Output of a DFT surrogate for known or invented materials (not first-principles results):

* copper zinc aluminum telluride CuZn2AlTe4 [I-42m], Li_Zn center: ML-DD-RSH-CAM (remark: further charges may be stable) acceptor ionization energy (0/1−) 0.07 eV
* BeGa2GeN4 [C222_1], N_Ga center: ML-DD-RSH-CAM (remark: further charges may be stable) acceptor ionization energy (0/1−) 2.95 eV
* YAl3(BO3)4 [R32], N_O center: ML-r2SCAN with HSE06 band edges (remark: further charges may be stable) acceptor ionization energy (0/1−) 2.91 eV
* Zr3Al8Si3O24 [C2/c], Mg_Al center: ML-HSE06 hybrid DFT (remark: further charges may be stable) acceptor ionization energy (0/1−) 0.79 eV
* K2InBrS4 [I-4], K vacancy: ML-HSE06 hybrid DFT (remark: further charges may be stable) acceptor ionization energy (0/1−) 0.57 eV
* ordered In0.5Al0.5As [P-4m2], C_As center: ML-HSE06 hybrid DFT (remark: further charges may be stable) acceptor ionization energy (0/1−) 0.04 eV
* GaAl3O6 [P-1], F on O's site: ML-HSE06 hybrid DFT (remark: further charges may be stable) acceptor ionization energy (0/1−) 5.32 eV
* ordered CuAlTe0.5Se1.5 [C2], Er_Al center: ML-r2SCAN with HSE06 band edges (remark: further charges may be stable; 4f levels left out) acceptor ionization energy (0/1−) 2.05 eV